crystal  symmetry  functional  L* value
Cu2 Ni2 Pt1 Rh1 Ti2  P-3m1  ML-r2SCAN  80